Estimated by a model fitted to DFT

At the estimated DFT-HSE06 level, a defect pair of the Si vacancy and O-site Br in hafnon (hafnium orthosilicate) shows a pairing energy (energy released on pairing) for Br_{O} (q = +1) + V_{Si} (q = -2) ⇌ (Br_{O}–V_{Si}) (q = -1) of 4.76 eV. According to ML-predicted DFT-HSE06, Hf on In's site next to interstitial P in zinc-blende InP (F-43m) has a pairing energy (energy released on pairing) for Hf_{In} (q = +1) + P_{i} (q = 0) ⇌ (Hf_{In}–P_{i}) (q = +1) of 0.44 eV.